Surrogate-model predictions

Task: estimate the ML-predicted r2SCAN+rVV10 result for orthorhombic ScGe(001) on tetragonal Ir₃Si(110).
Answer: work of separation 4.5 J m-2

Task: estimate the ML-predicted r2SCAN+rVV10 result for P-6m2 NbN(10-11) on P63/mmc Er(10-11).
Answer: work of separation 3.3 J m-2

Q: What does ML-predicted r2SCAN+rVV10 give for Ta(110) deposited on Co-terminated CoSi(111) (FeSi structure) (remark: this method has passed no lab check, and failed one on pairs that react)?
A: The work of separation is 4.51 J m-2.

Task: estimate the ML-predicted r2SCAN+rVV10 result for tetragonal YSi₂(001) on tetragonal PbClF(001) (remark: this method failed a lab check: work of separation).
Answer: work of separation 0.61 J m-2

Task: estimate the ML-predicted r2SCAN+rVV10 result for TaN(10-10) [P-6m2] on rhombohedral PtTe(0001).
Answer: work of separation 0.58 J m-2

Q: What does ML-predicted r2SCAN+rVV10 give for Fm-3m Au(100) on I41/amd YSi2(101)?
A: The work of separation is 2.81 J m-2.

Q: What does ML-predicted r2SCAN+rVV10 give for tetragonal Si₃Ge(110) [diamond structure (100)] on scheelite-type SrZnF₄(001)?
A: The work of separation is 0.83 J m-2.

Task: estimate the ML-predicted r2SCAN+rVV10 result for Pnma NiSi(001) on Fm-3m HgF2(111) (remark: this method failed a lab check: work of separation).
Answer: work of separation 2.81 J m-2

Q: What does ML-predicted r2SCAN+rVV10 give for I-42d CuPN2(101) on Fm-3m BaO(100)?
A: The work of separation is 1.58 J m-2.

Q: What does ML-predicted r2SCAN+rVV10 give for Im-3m Ra(110) on Pnma YF3(010) (remark: this method failed a lab check: work of separation)?
A: The work of separation is 0.47 J m-2.

Task: estimate the ML-predicted r2SCAN+rVV10 result for Pm-3m Ni3Si(110) on I-42d AgInSe2(110) (remark: this method failed a lab check: work of separation).
Answer: work of separation 2.2 J m-2

Task: estimate the ML-predicted r2SCAN+rVV10 result for orthorhombic Pd₂B(110) on tetragonal SnO₂(110) (remark: this method failed a lab check: work of separation).
Answer: work of separation 1.44 J m-2

Task: estimate the ML-predicted r2SCAN+rVV10 result for Hf(0001) on PtCoO2(01−12) (delafossite structure) (remark: this method has passed no lab check, and failed one on pairs that react).
Answer: work of separation 4.46 J m-2

Q: What does ML-predicted r2SCAN+rVV10 give for orthorhombic P(010) on orthorhombic CsPbBr₃(010)?
A: The work of separation is 0.28 J m-2.

Task: estimate the ML-predicted r2SCAN+rVV10 result for Re(0001) on TiSi2(001) (C49 structure) (remark: this method has passed no lab check, and failed one on pairs that react).
Answer: work of separation 4.01 J m-2

Task: estimate the ML-predicted r2SCAN+rVV10 result for AgMg(110) deposited on LaGaO₃(120) (orthorhombic perovskite structure) (remark: this method failed a lab check: a work of adhesion's change between two substrates).
Answer: work of separation 1.27 J m-2